ML-r2SCAN+rVV10 gives AlH5C6OCl2 (P-1, triclinic) an electron band mass of 4.7 m0.
ML-r2SCAN+rVV10 gives C13H9IF5N (Pc, monoclinic) an electron band mass of 5.6 m0.
ML-r2SCAN+rVV10 predicts that Mn5H9LuN2O8 (P-1, triclinic) has an electron band mass of 2.03 m0.
ML-r2SCAN+rVV10 gives Ca2GaCuSb2Se6 (Amm2) an electron band mass of 0.28 m0.
ML-r2SCAN gives HfIrAs (F-43m, cubic) an electron band mass of 0.083 m0.
ML-r2SCAN+rVV10 gives O13H23BN2 (P21, monoclinic) an electron band mass of 0.61 m0.
ML-r2SCAN gives LuHSe (P-6m2) an electron band mass of 0.31 m0.
ML-r2SCAN+rVV10 predicts that KNa2Cu3Hg3Se4S2 (P-1, triclinic) has an electron band mass of 0.248 m0.
ML-r2SCAN gives Ba4Cu3TiO9 (Pm-3n, cubic) an electron band mass of 1.10 m0.
ML-r2SCAN+rVV10 predicts that Cs2AgLaBr6 (Fm-3m, cubic) has an electron band mass of 5.5 m0.
ML-r2SCAN+U gives NaMn6(P3O10)(P2O7)2 (P21/m, monoclinic) an electron band mass of 0.52 m0.
ML-r2SCAN gives Ni2Fe3AlO8 (Imma, orthorhombic) an electron band mass of 4.1 m0.
ML-r2SCAN+rVV10 gives Rb2Ba2AsP (P4mm, tetragonal) an electron band mass of 0.29 m0.
ML-r2SCAN+rVV10 gives SrY2S4 (Cmcm, orthorhombic) an electron band mass of 0.56 m0.
ML-r2SCAN+rVV10 predicts that Sc2Te3 (scandium sesquitelluride) (R3m, rhombohedral) has an electron band mass of 0.81 m0.
ML-r2SCAN gives Ba8La4GdSc3O20 (P21/c, monoclinic) an electron band mass of 0.96 m0.